# Neural-network predictions for possibly hypothetical materials

Cs2ZnGeTe4 (C2/c, no. 15)
functional: ML-DFT-HSE06
optical permittivity ε_opt: 5.72

SrNbO3 (I4/mcm), (112) surface
functional: ML-DFT-r2SCAN
vacuum work function: 2.91 eV

tetragonal Ti5Se4(100) contact on orthorhombic Ag2BaSnS4(100)
functional: ML-r2SCAN+rVV10 with HSE06 band edges
remark: this method failed a lab check
electron Schottky barrier: 0.47 eV

Li2CrCo2Si2Mo (I-4m2)
functional: ML-DFT-r2SCAN
predicted E_g: 0.00 eV

Ga2PdS (Cmcm, no. 63)
functional: ML-r2SCAN+rVV10
bulk elastic modulus: 79 GPa

a-Co63Mo4B33 (at.%)
functional: ML-DFT-r2SCAN
remark: a learned potential made the glass
density (d): 8.10 g/cm^3

CaFe3O(VO4)3 (P21/m, no. 11)
functional: ML-DFT-HSE06
optical permittivity ε_opt: 4.41

non-crystalline Ge16Sb39S45 (at.%)
functional: ML-r2SCAN with HSE06's shift
remark: a learned potential made the glass; this method failed a lab check
predicted Tauc gap energy E_T: 0.79 eV

Y2Pt2Mo (P4mm, no. 99), neutral Mo vacancy defect, at the Mo-rich extreme
functional: ML-DFT-r2SCAN
E_f: 1.08 eV

LaCu2As (Pmmn, no. 59)
functional: ML-DFT-r2SCAN
modulus of elasticity in shear: 36.6 GPa

SrMg2N2(20-21) slab (P-3m1, no. 164)
functional: ML-DFT-r2SCAN
surface formation energy: 1.01 J/m2

SrCa2GeTe4 (I4/mmm, no. 139)
functional: ML-DFT-HSE06
predicted E_g: 1.68 eV

C24H40N2O4 (P-1, no. 2)
functional: ML-DFT-r2SCAN
Tr(κ_L)/3 of the isotopically pure material at room temperature (BTE, r2SCAN functional): 1.58 W m-1 K-1

a-Ta0.7Si0.3O1.43N0.61/Si
functional: ML-r2SCAN with hybrid band edges
remark: a learned potential made the glass; this method failed a lab check
conduction band discontinuity (Ta0.7Si0.3O1.43N0.61 minus Si): 0.44 eV

In12Au6Fe (P63mc, no. 186)
functional: ML-DFT-r2SCAN
predicted E_g: 0.00 eV

Hg3MnS2F6 (P-3m1, no. 164)
functional: ML-r2SCAN+U+rVV10
predicted E_g: 2.84 eV